Estimates for ideal, clean interfaces

Task: estimate the ML-r2SCAN+rVV10 result for V2GaC(0001)/fcc Co(111).
Answer: work of interfacial separation 5.45 J/m^2

Task: estimate the ML-r2SCAN+rVV10 result for Bi2O2S(110)/GeSb2Te4(0001).
Answer: work of interfacial separation 0.29 J/m^2

Q: What does ML-r2SCAN+rVV10 give for Pm-3m LaZn(100) on P21/m PbTi3O7(100) (remark: this method failed a lab check: work of separation)?
A: The work of interfacial separation is 2.37 J/m^2.

Q: What does ML-r2SCAN+rVV10 give for HoTl(110)/Y2O3(110) (remark: this method failed a lab check: work of separation)?
A: The work of interfacial separation is 1.96 J/m^2.